Q: What does ML-r2SCAN with HSE06's shift give for amorphous Sb36Ge20Se24Te20 (remark: a learned potential made the glass; this method failed a lab check)?
A: The estimated optical band gap Eg from the Tauc plot is 0.53 eV.

Q: What does ML-r2SCAN give for LiScNiIn in F-43m, no. 216?
A: The bulk modulus B0 is 85 GPa.

Q: What does ML-r2SCAN+rVV10 give for SrLaAuSeS2 in P-3m1?
A: The me* is 0.40 m_e.

Q: What does ML-r2SCAN+rVV10 give for the KBr (110)/Cd (0001) interface (remark: this method failed a lab check)?
A: The ideal work of separation is 0.31 J/m^2.

Q: What does ML-r2SCAN give for a neutral nitrogen vacancy in LaIrBN in P4/nmm, no. 129 (N-rich)?
A: The ΔEf is 2.92 eV.

Task: estimate the ML-r2SCAN result for Ca2Pd3Si5 in Ibam, no. 72.
Answer: enthalpy of formation -0.69 eV/atom

Q: What does ML-r2SCAN give for amorphous SiO2/HfO2 with an oxide layer of 75% Ce and 25% C (remark: a learned potential made the glass; this method failed a lab check; the HfO2 is largely crystalline)?
A: The Vt shift is -0.554 V.

Task: estimate the ML-r2SCAN result for VCo3Ni4 in I4/mmm, no. 139.
Answer: estimated band gap 0.00 eV

Q: What does ML-r2SCAN and r2SCAN+rVV10 give for Ca2Al2Te2S3 in P-3m1?
A: The static εr is 8.8.

Q: What does ML-r2SCAN+rVV10 give for the Na3Ho2CuTe3S2(11-1) surface in P-1, no. 2 (from the bulk band edges) (remark: 4f levels left out)?
A: The E_vac − E_VBM is 4.48 eV.

Q: What does ML-r2SCAN give for Si3Hf deposited on a-Al2O3 (remark: a learned potential made the glass; this method failed a lab check)?
A: The effective work function is 4.06 eV.

Q: What does ML-r2SCAN give for Na6Ga3Al3Te4O24 in I-43d, no. 220?
A: The modulus of rigidity is 63 GPa.

Task: estimate the ML-r2SCAN+rVV10 with HSE06 band edges result for the Hf-ended SrHfO3 (101)/AgMg (110) interface.
Answer: Ec − EF at the interface 1.94 eV

Task: estimate the ML-r2SCAN result for AgV deposited on a-HfO2 (remark: a learned potential made the glass; this method failed a lab check).
Answer: effective work function 3.84 eV

Q: What does ML-HSE06 give for Mn6CrGa13FeO33 in P-1, no. 2?
A: The estimated band gap is 2.25 eV.

Q: What does ML-r2SCAN+rVV10 give for a neutral B vacancy in HBO in Immm (B-rich)?
A: The ΔEf is 5.64 eV.